According to ML-r2SCAN meta-GGA, InCuGa4 (space group Cmcm) has a reflectivity for light of wavelength 550 nm of 83.9 %. At the ML-r2SCAN shifted to the HSE06 gap level, monoclinic Sr2SiS8O28 (space group P21/c) shows a photon energy at which the direct absorption coefficient reaches 1 μm⁻¹ of 8.30 eV. At the ML-r2SCAN+rVV10 level, orthorhombic MnZnTeGe (space group Fddd) (evaluated at temperature T = 300 K) shows a polycrystalline lattice thermal conductivity (100 nm grain size) of 1.50 W/mK. According to ML-r2SCAN meta-GGA, Ca2Ni3RhAs4 (space group P-43m) has a volume scaling exponent of the magnetic moment of 3.59.